Machine-learning estimates, not calculations

We ran ML-predicted r²SCAN+rVV10 on MAX-phase Ti₂GaN(0001) on hexagonal LiPd(0001) and found that its work of interfacial separation is 4.45 J m-2. When Sr(111) on VC(001) is calculated with ML-predicted r²SCAN+rVV10 (remark: this method has passed no lab check, and failed one on pairs that react), the work of separation (WoS) is 1.65 J m-2. We ran ML-predicted r²SCAN+rVV10 on cubic InSb(110) on cubic RuSi(100) and found that its work of interfacial separation is 1.67 J m-2. When cubic Laves phase MgCu₂(100) on cubic GeTe(100) is calculated with ML-predicted r²SCAN+rVV10 (remark: this method failed a lab check: work of separation), the work of interfacial separation is 1.57 J m-2.